formula	space group	case	method	remark	result
MgGeAs2	I-42d	Ir on Ge's site	ML-r2SCAN, against HSE06's band edges	-	depth of the defect's deepest level from the nearer band edge 0.62 eV
Sc₈Al₁₈Zn₆Co₃Ni	#38	-	ML-r²SCAN	-	ρλ product along the best axis 17.7 ×10⁻¹⁶ Ω m²
ScTeS	#14	-	ML-r2SCAN shifted to the HSE06 gap	-	birefringence at 589 nm 1.33
Ta2CrRu	Fm-3m	-	ML-r²SCAN	-	T_MF 61 K
MgMn₃Si₂	#194	-	ML-r²SCAN	probably metallic, and in good metals electrons carry most of the heat	minimum phonon thermal conductivity 1.20 W/(m·K)
Mg₂ZnCdS₄	#26	-	ML-r²SCAN	-	max. longitudinal piezo coefficient e 0.42 C/m²
InₓGa₁₋ₓAs (x = 0.375)/AlSb interface on Ge(110)	-	-	ML-HSE06 with spin–orbit coupling	-	estimated E_g(AlSb) 0.615 eV
ScTlF₄	#63	-	ML-r²SCAN	-	highest polar LO phonon frequency 608 cm⁻¹
V₅Au₂	#12	-	ML-r²SCAN	-	net spin moment 0.000 Bohr magnetons per atom
Co₃SeCl₈	#166	-	ML-r2SCAN+rVV10 shifted to the HSE06 gap	-	reciprocal dispersive power 8.7
Sr₁₀YScSe₄O₅	#89	-	ML-r2SCAN+rVV10	-	elastic modulus c12 29 GPa
Y4Al12Ga2Co2Ir	Im-3m	-	ML-r²SCAN	-	longitudinal wave velocity 6.17 km s⁻¹